# Surrogate-model predictions for real and hypothetical materials

1. melt-quenched amorphous YSiSe (atomic ratio Y:Si:Se = 38:9:53): ML-r²SCAN+rVV10 (remark: a learned potential made the glass) mass density 4.9 g/cm^3